Crystal	Functional	Remark	Threshold voltage shift ΔV_th [V]
a-SiO₂/(Nb,Y)O_x/a-HfO₂ (Nb:Y = 50:50 in the interlayer)	ML-r2SCAN	a learned potential made the glass; this method failed a lab check; the HfO2 is largely crystalline	-0.198
a-SiO₂/(Ac,Eu)O_x/a-HfO₂ (Ac:Eu = 75:25 in the interlayer)	ML-r2SCAN	a learned potential made the glass; this method failed a lab check; the HfO2 is largely crystalline	-0.587
a-SiO₂/(Gd,Ca)O_x/a-HfO₂ (Gd:Ca = 75:25 in the interlayer)	ML-r2SCAN	a learned potential made the glass; this method failed a lab check; the HfO2 is largely crystalline	-0.592
a-SiO₂/(P,La)O_x/a-HfO₂ (P:La = 50:50 in the interlayer)	ML-r2SCAN	a learned potential made the glass; this method failed a lab check; the HfO2 is largely crystalline	-0.494
a-SiO₂/(Sr,Tc)O_x/a-HfO₂ (Sr:Tc = 50:50 in the interlayer)	ML-r2SCAN	a learned potential made the glass; this method failed a lab check; the HfO2 is largely crystalline	-0.732
a-SiO₂/(La,Sc)O_x/a-HfO₂ (La:Sc = 50:50 in the interlayer)	ML-r2SCAN	a learned potential made the glass; this method failed a lab check; the HfO2 is largely crystalline	-0.418
a-SiO₂/(Lu,Eu)O_x/a-HfO₂ (Lu:Eu = 75:25 in the interlayer)	ML-r2SCAN	a learned potential made the glass; this method failed a lab check; the HfO2 is largely crystalline	-0.302
a-SiO₂/(Lu,Hg)O_x/a-HfO₂ (Lu:Hg = 75:25 in the interlayer)	ML-r2SCAN	a learned potential made the glass; this method failed a lab check; the HfO2 is largely crystalline	-0.539
a-SiO₂/(Ti,Gd)O_x/a-HfO₂ (Ti:Gd = 75:25 in the interlayer)	ML-r2SCAN	a learned potential made the glass; this method failed a lab check; the HfO2 is largely crystalline	-0.142
a-SiO₂/(Ba,Sc)O_x/a-HfO₂ (Ba:Sc = 50:50 in the interlayer)	ML-r2SCAN	a learned potential made the glass; this method failed a lab check; the HfO2 is largely crystalline	-0.869
amorphous SiO2/HfO2 with an oxide layer of 75% Na and 25% La	ML-r2SCAN	a learned potential made the glass; this method failed a lab check; the HfO2 is largely crystalline	-1.415
amorphous SiO2/HfO2 with an oxide layer of 75% Ga and 25% Y	ML-r2SCAN	a learned potential made the glass; this method failed a lab check; the HfO2 is largely crystalline	-0.034